Predictions of a model fitted to DFT for real and hypothetical materials (not simulated directly).

Formula & Symmetry & Functional & Electrical resistivity times electron mean free path (ρ·λ) for transport along the best axis [×10⁻¹⁶ Ω m²] \\
\hline
Mg11 Pt1 Y1 & C2/m, monoclinic & ML-r2SCAN & 13.8 \\